Compound, Space group, Method, m_h* [mₑ]
orthorhombic AlBa2Cu2O7Tb, "Ima2, #46", ML-r²SCAN, 0.72
orthorhombic KRbSe3, "Cmc2_1, #36", ML-r2SCAN+rVV10, 2.59
monoclinic N2O7Ti, "P2_1/m, #11", ML-r2SCAN+U, 8.8
orthorhombic Ba2Hf2O10PbS, "Pnma, #62", ML-r²SCAN, 3.8
rhombohedral Al2Cl8LiRb, "R-3, #148", ML-r2SCAN+rVV10, 8.2
orthorhombic Cl5CsRb2Zn, "Aea2, #41", ML-r2SCAN+rVV10, 4.8
Bi2GeS4, Pnma, ML-r2SCAN+rVV10, 0.99
trigonal Cl2NPSi2, "P3, #143", ML-r2SCAN+rVV10, 2.54